a (1 0 1)-oriented monoclinic CsBeVS3 surface (P21/m) was studied in ML-r2SCAN meta-GGA, where its valence band maximum below the vacuum level equals 3.38 eV.

Within ML-r2SCAN meta-GGA, a (2 0 -1)-oriented monoclinic Bi8RuF6 surface (C2/m) is found to have a valence band maximum below the vacuum level of 4.56 eV.

a (1 0 2)-oriented tetragonal AgMg2GaSe4 surface (I-42m) was studied in ML-r²SCAN+rVV10, where its valence band maximum below the vacuum level equals 5.86 eV.

The (0001) surface of Rb4HgZnTe2 (R-3m) was studied in ML-r²SCAN+rVV10, where its valence band maximum below the vacuum level equals 3.09 eV.

The (10-10) surface of NiSnMoO6 (P312) was studied in ML-r2SCAN meta-GGA, where its valence band maximum below the vacuum level equals 7.20 eV.

a (10-14)-oriented rhombohedral NaBiTe2 surface (R-3m) was studied in ML-r2SCAN meta-GGA, where its valence band maximum below the vacuum level equals 5.05 eV.

a (0 1 0)-oriented orthorhombic Sr2PN3 surface (Cmce) was studied in ML-r²SCAN+rVV10, where its valence band maximum below the vacuum level equals 1.98 eV.

Within ML-r²SCAN+rVV10, a (2 3 1)-oriented orthorhombic InAlSnO5 surface (Pnnm) is found to have a valence band maximum below the vacuum level of 6.98 eV.

Within ML-r2SCAN meta-GGA, a (1 1 1)-oriented cubic Ac2Sn2O7 surface (Fd-3m) is found to have a valence band maximum below the vacuum level of 5.09 eV.

Within ML-r2SCAN meta-GGA, a (0 1 0) slab of monoclinic rubidium niobate (RbNbO3) (Cc) is found to have a valence band maximum below the vacuum level of 5.68 eV.

Within ML-r2SCAN meta-GGA, a (0 1 0)-oriented monoclinic Hg3Ti4Mo3O20 surface (P2/c) is found to have a valence band maximum below the vacuum level of 7.46 eV.

Within ML-r2SCAN meta-GGA, a (2 1 0)-oriented monoclinic Mg16Ti7SnO32 surface (C2) is found to have a valence band maximum below the vacuum level of 6.26 eV.

Within ML-r2SCAN meta-GGA, a (2 1 0)-oriented monoclinic Sr3MgB6TeSe13 surface (C2) is found to have a valence band maximum below the vacuum level of 5.31 eV.

a (0 0 1)-oriented orthorhombic Cs2Mg3GeSb4 surface (Ibam) was studied in ML-r²SCAN+rVV10, where its valence band maximum below the vacuum level equals 2.11 eV.

Within ML-r²SCAN+rVV10, a (1 0 3)-oriented monoclinic Mg4PI5 surface (P21/m) is found to have a valence band maximum below the vacuum level of 5.47 eV.

Within ML-r2SCAN meta-GGA, a (1 1 2)-oriented monoclinic CsSc3Te5 surface (C2/m) is found to have a valence band maximum below the vacuum level of 4.83 eV.

Within ML-r²SCAN+rVV10, a (1 1 0)-oriented orthorhombic LiBaPO4·H2O surface (Pna21) is found to have a valence band maximum below the vacuum level of 5.54 eV.

Within ML-r²SCAN+rVV10, a (1 -1 0)-oriented triclinic Ag2Hg2SiSe3S2 surface (P1) is found to have a valence band maximum below the vacuum level of 5.66 eV.

Within ML-r²SCAN+rVV10, the (010) surface of AgInSeS (Cc) is found to have a valence band maximum below the vacuum level of 5.94 eV.

a (1 -1 1)-oriented triclinic Sr3Te3As4S4O11 surface (P-1) was studied in ML-r2SCAN meta-GGA, where its valence band maximum below the vacuum level equals 5.53 eV.

a (2 2 -1)-oriented monoclinic LaTaN3 surface (P21/c) was studied in ML-r2SCAN meta-GGA, where its valence band maximum below the vacuum level equals 4.29 eV.

A (02-21) slab of rhombohedral sodium ferrite (NaFeO2) (R32) was studied in ML-r²SCAN+rVV10, where its valence band maximum below the vacuum level equals 4.09 eV.

a (10-10)-oriented trigonal Ca3Fe3Ge2BiO14 surface (P321) was studied in ML-DFT (PBEsol), where its valence band maximum below the vacuum level equals 6.28 eV.

a (1 1 1)-oriented triclinic Cd5O2(VO4)2 surface (P-1) was studied in ML-r²SCAN+U, where its valence band maximum below the vacuum level equals 6.61 eV.

The (121) surface of Pb2NiWO6 (Pnma) was studied in ML-r²SCAN+U, where its valence band maximum below the vacuum level equals 6.15 eV.

Within ML-r2SCAN meta-GGA, a (1 0 0)-oriented triclinic K2Po3O7 surface (P-1) is found to have a valence band maximum below the vacuum level of 4.77 eV.

The (100) surface of As4O4ClF3 (P-1) was studied in ML-r²SCAN+rVV10, where its valence band maximum below the vacuum level equals 7.20 eV.

Within ML-r2SCAN meta-GGA, a (5 1 0)-oriented orthorhombic Mg5Se4Te surface (Cmc21) is found to have a valence band maximum below the vacuum level of 6.25 eV.

Within ML-r²SCAN+rVV10, a (1 1 0)-oriented tetragonal K6MgCl8 surface (I4/mmm) is found to have a valence band maximum below the vacuum level of 6.23 eV.

Within ML-r2SCAN meta-GGA, the (100) surface of LiMoSbO6 (Pna21) is found to have a valence band maximum below the vacuum level of 8.02 eV.

A (1 0 0) slab of monoclinic magnesium metagermanate (MgGeO3) (C2/m) was studied in ML-r²SCAN+D4, where its valence band maximum below the vacuum level equals 7.39 eV.

a (1 1 0)-oriented cubic Fr2B12H12 surface (Fm-3) was studied in ML-r2SCAN meta-GGA, where its valence band maximum below the vacuum level equals 7.11 eV.